Learned estimates of DFT results for possibly hypothetical materials

ML-r2SCAN run on CsCu2PS4 (Pmn21) finished: predicted bandgap energy = 1.8 eV
ML-r2SCAN with HSE06 band edges run on BaSi6/Si(111) interface, with interfacial Ti (remark: this method failed a lab check) finished: n-type barrier height = 0.4 eV
ML-r2SCAN+rVV10 run on R-3m KSmS2(10-14) on I-4 InPS4(100) (remark: this method failed a lab check) finished: work of interfacial separation = 0.3 J m-2
ML-HSE06 run on BaCaZnGeS4 (Cmm2) finished: predicted bandgap energy = 2.1 eV